# Output of a DFT surrogate (not simulated directly)

## Ca0.5Pb0.5Zr0.5Hf0.5O3/LaAl0.5Sc0.5O3 on Ca0.5Pb0.5Zr0.5Hf0.5O3(001)
an ML model of a dielectric-dependent hybrid + spin-orbit coupling results
remark: this method failed a lab check
valence-band offset (Ca$_{0.5}$Pb$_{0.5}$Zr$_{0.5}$Hf$_{0.5}$O$_{3}$ minus LaAl$_{0.5}$Sc$_{0.5}$O$_{3}$): 1.00 eV

## Sr$_{0.5}$Ca$_{0.5}$Hf$_{0.25}$Sn$_{0.75}$O$_{3}$/Ba$_{0.5}$Sr$_{0.5}$Zr$_{0.25}$Sn$_{0.75}$O$_{3}$ interface on LaInO$_{3}$(001)
an ML model of a dielectric-dependent hybrid + spin-orbit coupling results
remark: this method failed a lab check
valence-band offset (Sr$_{0.5}$Ca$_{0.5}$Hf$_{0.25}$Sn$_{0.75}$O$_{3}$ minus Ba$_{0.5}$Sr$_{0.5}$Zr$_{0.25}$Sn$_{0.75}$O$_{3}$): -0.06 eV

## Bi$_{0.5}$Am$_{0.5}$InO$_{3}$/LaScO$_{3}$ interface on KTa$_{0.75}$Sb$_{0.25}$O$_{3}$(001)
an ML model of a dielectric-dependent hybrid + spin-orbit coupling results
remark: this method failed a lab check
valence-band offset (Am$_{0.5}$Bi$_{0.5}$InO$_{3}$ minus LaScO$_{3}$): 0.72 eV

## AgNbO$_{3}$/KNbO$_{3}$ interface on La$_{0.5}$Bi$_{0.5}$InO$_{3}$(001)
an ML model of a dielectric-dependent hybrid + spin-orbit coupling results
remark: this method failed a lab check
valence-band offset (AgNbO$_{3}$ minus KNbO$_{3}$): 0.45 eV

## PbTi$_{0.5}$Sn$_{0.5}$O$_{3}$/Bi$_{0.5}$La$_{0.5}$ScO$_{3}$ interface on PbZr$_{0.75}$Sn$_{0.25}$O$_{3}$(001)
an ML model of a dielectric-dependent hybrid + spin-orbit coupling results
remark: this method failed a lab check
valence-band offset (PbSn$_{0.5}$Ti$_{0.5}$O$_{3}$ minus La$_{0.5}$Bi$_{0.5}$ScO$_{3}$): 0.14 eV

## Ba$_{0.5}$Sr$_{0.5}$Zr$_{0.5}$Ti$_{0.5}$O$_{3}$/Ba$_{0.5}$Sr$_{0.5}$Sn$_{0.25}$Ti$_{0.75}$O$_{3}$ interface on BiScO$_{3}$(001)
an ML model of a dielectric-dependent hybrid + spin-orbit coupling results
remark: this method failed a lab check
valence-band offset (Ba$_{0.5}$Sr$_{0.5}$Zr$_{0.5}$Ti$_{0.5}$O$_{3}$ minus Ba$_{0.5}$Sr$_{0.5}$Sn$_{0.25}$Ti$_{0.75}$O$_{3}$): -0.23 eV

## LaScO3/PbZrO3 on PbHfO3(001)
an ML model of a dielectric-dependent hybrid + spin-orbit coupling results
remark: this method failed a lab check
valence-band offset (LaScO$_{3}$ minus PbZrO$_{3}$): -0.84 eV

## Ca$_{0.5}$Sr$_{0.5}$TiO$_{3}$/PbSnO$_{3}$ interface on NaTaO$_{3}$(001)
an ML model of a dielectric-dependent hybrid + spin-orbit coupling results
remark: this method failed a lab check
valence-band offset (Sr$_{0.5}$Ca$_{0.5}$TiO$_{3}$ minus PbSnO$_{3}$): -0.47 eV

## PbZrO$_{3}$/KTaO$_{3}$ interface on Y$_{0.5}$Bi$_{0.5}$Al$_{0.25}$Sc$_{0.75}$O$_{3}$(001)
an ML model of a dielectric-dependent hybrid + spin-orbit coupling results
remark: this method failed a lab check
valence-band offset (PbZrO$_{3}$ minus KTaO$_{3}$): 1.10 eV

## AgTaO3/La0.5Y0.5Al0.25Lu0.75O3 on SrTiO3(001)
an ML model of a dielectric-dependent hybrid + spin-orbit coupling results
remark: this method failed a lab check
valence-band offset (AgTaO$_{3}$ minus La$_{0.5}$Y$_{0.5}$Al$_{0.25}$Lu$_{0.75}$O$_{3}$): 0.20 eV

## PbTi$_{0.25}$Hf$_{0.75}$O$_{3}$/LaGaO$_{3}$ interface on SrTiO$_{3}$(001)
an ML model of a dielectric-dependent hybrid + spin-orbit coupling results
remark: this method failed a lab check
valence-band offset (PbHf$_{0.75}$Ti$_{0.25}$O$_{3}$ minus LaGaO$_{3}$): 1.13 eV

## AgTaO$_{3}$/LaSc$_{0.75}$Ga$_{0.25}$O$_{3}$ interface on Sr$_{0.5}$Pb$_{0.5}$HfO$_{3}$(001)
an ML model of a dielectric-dependent hybrid + spin-orbit coupling results
remark: this method failed a lab check
valence-band offset (AgTaO$_{3}$ minus LaGa$_{0.25}$Sc$_{0.75}$O$_{3}$): 0.63 eV

## β-Al$_{0.5}$In$_{0.25}$Ga$_{1.25}$O$_{3}$/β-Al$_{1.5}$In$_{0.25}$Ga$_{0.25}$O$_{3}$ interface on β-Al$_{1.5}$In$_{0.5}$O$_{3}$(010)
an ML model of a dielectric-dependent hybrid + spin-orbit coupling results
remark: this method failed a lab check
valence-band offset (β-Al$_{0.5}$In$_{0.25}$Ga$_{1.25}$O$_{3}$ minus β-Al$_{1.5}$In$_{0.25}$Ga$_{0.25}$O$_{3}$): 0.32 eV

## LaAl0.75Sc0.25O3/Y0.5Bi0.5ScO3 on LaScO3(001)
an ML model of a dielectric-dependent hybrid + spin-orbit coupling results
remark: this method failed a lab check
valence-band offset (LaAl$_{0.75}$Sc$_{0.25}$O$_{3}$ minus Y$_{0.5}$Bi$_{0.5}$ScO$_{3}$): -0.78 eV

## β-AlGa$_{0.5}$In$_{0.5}$O$_{3}$/β-Al$_{0.25}$In$_{0.5}$Ga$_{1.25}$O$_{3}$ interface on β-Al$_{0.5}$In$_{0.25}$Ga$_{1.25}$O$_{3}$($\bar{2}$01)
an ML model of a dielectric-dependent hybrid + spin-orbit coupling results
remark: this method failed a lab check
valence-band offset (β-AlIn$_{0.5}$Ga$_{0.5}$O$_{3}$ minus β-Al$_{0.25}$In$_{0.5}$Ga$_{1.25}$O$_{3}$): -0.16 eV

## β-Al0.25In0.5Ga1.25O3/β-Al1.25Lu0.5Ga0.25O3 on β-AlGaO3(−201)
an ML model of a dielectric-dependent hybrid + spin-orbit coupling results
remark: this method failed a lab check
valence-band offset (β-Al$_{0.25}$In$_{0.5}$Ga$_{1.25}$O$_{3}$ minus β-Al$_{1.25}$Lu$_{0.5}$Ga$_{0.25}$O$_{3}$): 0.44 eV

## PbGe$_{0.25}$Hf$_{0.75}$O$_{3}$/CaSnO$_{3}$ interface on NaSbO$_{3}$(001)
an ML model of a dielectric-dependent hybrid + spin-orbit coupling results
remark: this method failed a lab check
valence-band offset (PbHf$_{0.75}$Ge$_{0.25}$O$_{3}$ minus CaSnO$_{3}$): 1.71 eV

## β-Ga$_{1.5}$Al$_{0.5}$O$_{3}$/β-Al$_{1.25}$In$_{0.5}$Ga$_{0.25}$O$_{3}$ interface on β-Al$_{1.25}$In$_{0.5}$Ga$_{0.25}$O$_{3}$(010)
an ML model of a dielectric-dependent hybrid + spin-orbit coupling results
remark: this method failed a lab check
valence-band offset (β-Al$_{0.5}$Ga$_{1.5}$O$_{3}$ minus β-Al$_{1.25}$In$_{0.5}$Ga$_{0.25}$O$_{3}$): 0.25 eV

## K$_{0.5}$Na$_{0.5}$Ta$_{0.5}$Sb$_{0.5}$O$_{3}$/PbTi$_{0.75}$Sn$_{0.25}$O$_{3}$ interface on SrHf$_{0.25}$Ti$_{0.75}$O$_{3}$(001)
an ML model of a dielectric-dependent hybrid + spin-orbit coupling results
remark: this method failed a lab check
valence-band offset (K$_{0.5}$Na$_{0.5}$Ta$_{0.5}$Sb$_{0.5}$O$_{3}$ minus PbSn$_{0.25}$Ti$_{0.75}$O$_{3}$): -1.55 eV

## β-Al0.75Ga1.25O3/β-AlGaO3 on β-Al1.25Ga0.75O3(−201)
an ML model of a dielectric-dependent hybrid + spin-orbit coupling results
remark: this method failed a lab check
valence-band offset (β-Al$_{0.75}$Ga$_{1.25}$O$_{3}$ minus β-AlGaO$_{3}$): 0.07 eV

## β-Ga$_{0.75}$Al$_{1.25}$O$_{3}$/β-Al$_{0.25}$In$_{0.25}$Ga$_{1.5}$O$_{3}$ interface on β-Al$_{0.5}$Ga$_{1.5}$O$_{3}$(001)
an ML model of a dielectric-dependent hybrid + spin-orbit coupling results
remark: this method failed a lab check
valence-band offset (β-Al$_{1.25}$Ga$_{0.75}$O$_{3}$ minus β-Al$_{0.25}$In$_{0.25}$Ga$_{1.5}$O$_{3}$): -0.24 eV

## β-Al$_{0.5}$In$_{0.25}$Ga$_{1.25}$O$_{3}$/β-AlGa$_{0.5}$In$_{0.5}$O$_{3}$ interface on β-Ga$_{2}$O$_{3}$(001)
an ML model of a dielectric-dependent hybrid + spin-orbit coupling results
remark: this method failed a lab check
valence-band offset (β-Al$_{0.5}$In$_{0.25}$Ga$_{1.25}$O$_{3}$ minus β-AlIn$_{0.5}$Ga$_{0.5}$O$_{3}$): 0.03 eV

## β-Al$_{1.25}$In$_{0.5}$Ga$_{0.25}$O$_{3}$/β-Al$_{1.25}$In$_{0.25}$Ga$_{0.5}$O$_{3}$ interface on β-Al$_{1.25}$Ga$_{0.75}$O$_{3}$(010)
an ML model of a dielectric-dependent hybrid + spin-orbit coupling results
remark: this method failed a lab check
valence-band offset (β-Al$_{1.25}$In$_{0.5}$Ga$_{0.25}$O$_{3}$ minus β-Al$_{1.25}$In$_{0.25}$Ga$_{0.5}$O$_{3}$): 0.06 eV

## KTaO$_{3}$/BaTi$_{0.5}$Zr$_{0.5}$O$_{3}$ interface on SrTiO$_{3}$(001)
an ML model of a dielectric-dependent hybrid + spin-orbit coupling results
remark: this method failed a lab check
valence-band offset (KTaO$_{3}$ minus BaZr$_{0.5}$Ti$_{0.5}$O$_{3}$): -0.20 eV

## Y$_{0.5}$La$_{0.5}$ScO$_{3}$/Pb$_{0.5}$Sr$_{0.5}$TiO$_{3}$ interface on PbZrO$_{3}$(001)
an ML model of a dielectric-dependent hybrid + spin-orbit coupling results
remark: this method failed a lab check
valence-band offset (La$_{0.5}$Y$_{0.5}$ScO$_{3}$ minus Sr$_{0.5}$Pb$_{0.5}$TiO$_{3}$): -0.86 eV

## BiAl0.25Y0.75O3/La0.5Y0.5LuO3 on PrScO3(001)
an ML model of a dielectric-dependent hybrid + spin-orbit coupling results
remark: this method failed a lab check
valence-band offset (BiAl$_{0.25}$Y$_{0.75}$O$_{3}$ minus La$_{0.5}$Y$_{0.5}$LuO$_{3}$): 0.42 eV

## Pb$_{0.5}$Ba$_{0.5}$TiO$_{3}$/Bi$_{0.5}$Y$_{0.5}$ScO$_{3}$ interface on BaTiO$_{3}$(001)
an ML model of a dielectric-dependent hybrid + spin-orbit coupling results
remark: this method failed a lab check
valence-band offset (Ba$_{0.5}$Pb$_{0.5}$TiO$_{3}$ minus Y$_{0.5}$Bi$_{0.5}$ScO$_{3}$): -0.11 eV

## SrHfO$_{3}$/Sr$_{0.5}$Ca$_{0.5}$Zr$_{0.75}$Ti$_{0.25}$O$_{3}$ interface on BiInO$_{3}$(001)
an ML model of a dielectric-dependent hybrid + spin-orbit coupling results
remark: this method failed a lab check
valence-band offset (SrHfO$_{3}$ minus Sr$_{0.5}$Ca$_{0.5}$Zr$_{0.75}$Ti$_{0.25}$O$_{3}$): -0.20 eV

## β-Ga$_{2}$O$_{3}$/β-Al$_{0.75}$In$_{0.5}$Ga$_{0.75}$O$_{3}$ interface on β-Al$_{0.25}$Ga$_{1.75}$O$_{3}$(001)
an ML model of a dielectric-dependent hybrid + spin-orbit coupling results
remark: this method failed a lab check
valence-band offset (β-Ga$_{2}$O$_{3}$ minus β-Al$_{0.75}$In$_{0.5}$Ga$_{0.75}$O$_{3}$): -0.15 eV

## SrTiO$_{3}$/CaSnO$_{3}$ interface on BaTiO$_{3}$(001)
an ML model of a dielectric-dependent hybrid + spin-orbit coupling results
remark: this method failed a lab check
valence-band offset (SrTiO$_{3}$ minus CaSnO$_{3}$): 1.09 eV

## β-Al0.75Ga1.25O3/β-Al1.25Ga0.75O3 on β-Al0.5Ga1.5O3(−201)
an ML model of a dielectric-dependent hybrid + spin-orbit coupling results
remark: this method failed a lab check
valence-band offset (β-Al$_{0.75}$Ga$_{1.25}$O$_{3}$ minus β-Al$_{1.25}$Ga$_{0.75}$O$_{3}$): 0.17 eV

## SrTiO$_{3}$/AgSbO$_{3}$ interface on LaInO$_{3}$(001)
an ML model of a dielectric-dependent hybrid + spin-orbit coupling results
remark: this method failed a lab check
valence-band offset (SrTiO$_{3}$ minus AgSbO$_{3}$): -0.22 eV